Surrogate-model predictions for known or invented materials (not calculations):

According to ML-DFT (r2SCAN), LaNbSi3 (P63/mmc) has a plasma frequency of 2.82 eV.
According to ML-r2SCAN+rVV10, a two-layer Zn2Ga2S5 slab (remark: this method failed a lab check) has a W_sep of 0.379 J/m².
According to ML-DFT (r2SCAN), RbTe3O6F (R-3) has a mh* of 3.18 m₀.
According to ML-hybrid DFT (HSE06), the (10-11) surface plane of Na2ThF6 (P321) (from the bulk band edges) has an IP of 10.72 eV.
At the ML-DFT (r2SCAN) level, S in the Al matrix (T = 750 K) shows a Gibbs energy of GB segregation of -1.03 eV.
According to ML-DFT (r2SCAN), LaGa2Ge (P4/mmm) has an E_f of -0.47 eV per atom.
At the ML-r2SCAN+rVV10 level, the (103) surface plane of AlTi2C2 (Immm) shows an electron work function of 3.99 eV.
At the ML-r2SCAN+rVV10 level, non-crystalline Si0.71Sr0.29O1.42N0.194 (remark: a learned potential made the glass) shows a dens. of 3.14 g/cm³.
At the ML-r2SCAN with HSE06 band edges level, an antimony substitutional on germanium in Ge(SeO3)2 (Pa-3) (in the growth that favours it most) (remark: further charges may be stable) shows a ΔHf (EF = E_VBM + Eg/2) of -0.29 eV.
According to ML-r2SCAN with HSE06 band edges, O-terminated diamond (100) covered by ZrZn2 (remark: this method failed a lab check) has a Schottky barrier Φn of 3.24 eV.
According to ML-DFT (r2SCAN), Sr5Tm7LuZn4O21 (I4/m) (remark: without LO-TO splitting) has an ω_max(Γ) of 621 cm⁻¹.
At the ML-r2SCAN+rVV10 with HSE06 band edges level, Fm-3m RbBr(110) on Cmc21 SrBi2Ta2O9(100) shows a VBM of RbBr relative to SrBi2Ta2O9 of 0.28 eV.